{"compound": "SrPtGa3", "space_group": "#63", "system": "Sr and Pt on each other's sites, charge: 0", "method": "ML-r2SCAN meta-GGA", "swap energy ΔE_swap for two nearby atoms [eV]": 3.85}
{"compound": "Ta3Fe2", "space_group": "#127", "system": "Fe and Ta on each other's sites, charge: 0", "method": "ML-r2SCAN meta-GGA", "swap energy ΔE_swap for two nearby atoms [eV]": 1.45}
{"compound": "BaNi2Sn2", "space_group": "#12", "system": "Ba and Sn on each other's sites, charge: 0", "method": "ML-r2SCAN meta-GGA", "swap energy ΔE_swap for two nearby atoms [eV]": 2.78}
{"compound": "Ba2ScTaO6", "space_group": "#225", "system": "Sc and O on each other's sites, charge: 0", "method": "ML-r2SCAN+rVV10", "swap energy ΔE_swap for two nearby atoms [eV]": 10.71}
{"compound": "Zr3Ga12AgSn4", "space_group": "#25", "system": "Ag and Sn on each other's sites, charge: 0", "method": "ML-r2SCAN meta-GGA", "swap energy ΔE_swap for two nearby atoms [eV]": 0.21}
{"compound": "Ca2Si", "space_group": "#225", "system": "Ca and Si on each other's sites, charge: 0", "method": "ML-r2SCAN meta-GGA", "swap energy ΔE_swap for two nearby atoms [eV]": 5.14}
{"compound": "LiBaN", "space_group": "P42/mmc", "system": "Li and Ba on each other's sites, charge: 0", "method": "ML-r2SCAN meta-GGA", "swap energy ΔE_swap for two nearby atoms [eV]": 2.20}
{"compound": "Mg5Au4Ga", "space_group": "P4/mmm", "system": "Au and Ga on each other's sites, charge: 0", "method": "ML-r2SCAN meta-GGA", "swap energy ΔE_swap for two nearby atoms [eV]": 0.03}
{"compound": "Te5InSe", "space_group": "#123", "system": "In and Te on each other's sites, charge: 0", "method": "ML-r2SCAN meta-GGA", "swap energy ΔE_swap for two nearby atoms [eV]": 0.62}
{"compound": "Ba6Ti4Zn18Si11", "space_group": "#4", "system": "Ba and Zn on each other's sites, charge: 0", "method": "ML-r2SCAN meta-GGA", "swap energy ΔE_swap for two nearby atoms [eV]": 3.06}
{"compound": "ordered Ga0.25Al0.75Sb", "space_group": "#215", "system": "Al and Ga on each other's sites, charge: 0", "method": "ML-r2SCAN meta-GGA", "swap energy ΔE_swap for two nearby atoms [eV]": -0.06}
{"compound": "Ra3Lu4O9", "space_group": "R3", "system": "Ra and Lu on each other's sites, charge: 0", "method": "ML-r2SCAN meta-GGA", "swap energy ΔE_swap for two nearby atoms [eV]": 2.46}
{"compound": "WGe3S8", "space_group": "#187", "system": "Ge and W on each other's sites, charge: 0", "method": "ML-r2SCAN+rVV10", "swap energy ΔE_swap for two nearby atoms [eV]": 1.50}
{"compound": "Sr2CrN3", "space_group": "#2", "system": "Cr and Sr on each other's sites, charge: 0", "method": "ML-r2SCAN meta-GGA", "swap energy ΔE_swap for two nearby atoms [eV]": 5.79}
{"compound": "Co2IrGe", "space_group": "Fm-3m", "system": "Co and Ir on each other's sites, charge: 0", "method": "ML-r2SCAN meta-GGA", "swap energy ΔE_swap for two nearby atoms [eV]": 0.08}
{"compound": "BaMg2Sn2", "space_group": "#129", "system": "Mg and Sn on each other's sites, charge: 0", "method": "ML-r2SCAN meta-GGA", "swap energy ΔE_swap for two nearby atoms [eV]": 1.29}
{"compound": "BaMoO3", "space_group": "C2221", "system": "Ba and Mo on each other's sites, charge: 0", "method": "ML-r2SCAN+U", "swap energy ΔE_swap for two nearby atoms [eV]": 6.39}
{"compound": "ScCoTe5", "space_group": "#63", "system": "Sc and Co on each other's sites, charge: 0", "method": "ML-r2SCAN+rVV10", "swap energy ΔE_swap for two nearby atoms [eV]": 1.42}
{"compound": "RbNiO2", "space_group": "#122", "system": "Ni and Rb on each other's sites, charge: 0", "method": "ML-r2SCAN meta-GGA", "swap energy ΔE_swap for two nearby atoms [eV]": 4.02}
{"compound": "Cu3InSe4", "space_group": "#121", "system": "In and Cu on each other's sites, charge: 0", "method": "ML-r2SCAN meta-GGA", "swap energy ΔE_swap for two nearby atoms [eV]": 0.19}
{"compound": "CuZrGe", "space_group": "#139", "system": "Cu and Zr on each other's sites, charge: 0", "method": "ML-r2SCAN meta-GGA", "swap energy ΔE_swap for two nearby atoms [eV]": 3.05}
{"compound": "AgBiAs2S6", "space_group": "#1", "system": "Ag and Bi on each other's sites, charge: 0", "method": "ML-r2SCAN+rVV10", "swap energy ΔE_swap for two nearby atoms [eV]": 0.25}
{"compound": "Ag7NbS6", "space_group": "#1", "system": "Nb and Ag on each other's sites, charge: 0", "method": "ML-r2SCAN meta-GGA", "swap energy ΔE_swap for two nearby atoms [eV]": 2.87}
{"compound": "PbSnO3", "space_group": "#136", "system": "Pb and Sn on each other's sites, charge: 0", "method": "ML-r2SCAN+rVV10", "swap energy ΔE_swap for two nearby atoms [eV]": 2.71}